Estimates from a network trained on simulations

| Compound | Method | Remark | Work of separation with slabs frozen at the interface geometry [J/m^2] |
|---|---|---|---|
| In3Sn in contact with HfO2 | ML-DFT (r2SCAN) | a learned potential made the glass | 0.46 |
| crystalline W3Y on amorphous HfO2 with 4.5 O/nm² between them | ML-DFT (r2SCAN) | a learned potential made the glass | 3.50 |
| Ir3Sb on amorphous Al2O3 | ML-DFT (r2SCAN) | a learned potential made the glass | 0.44 |
| crystalline Nb3TaN4 on amorphous Al2O3 | ML-DFT (r2SCAN) | a learned potential made the glass | 0.96 |
| crystalline Hf3TiC4 on amorphous ZrO2 | ML-DFT (r2SCAN) | a learned potential made the glass | 2.12 |
| Ru3Pt in contact with ZrO2 | ML-DFT (r2SCAN) | a learned potential made the glass | 1.96 |
| Co3W on amorphous Al2O3 | ML-DFT (r2SCAN) | a learned potential made the glass | 1.82 |
| AlNb in contact with HfO2 | ML-DFT (r2SCAN) | a learned potential made the glass | 2.15 |
| largely disordered MoTl on amorphous HfO2 | ML-DFT (r2SCAN) | a learned potential made the glass | 0.85 |
| largely disordered Hf3Cu in contact with ZrO2, with 2 interfacial O atoms per nm² | ML-DFT (r2SCAN) | a learned potential made the glass | 4.46 |
| crystalline Mo3AlC4 in contact with HfO2 | ML-DFT (r2SCAN) | a learned potential made the glass | 1.96 |
| TiBe in contact with Al2O3 | ML-DFT (r2SCAN) | a learned potential made the glass | 3.55 |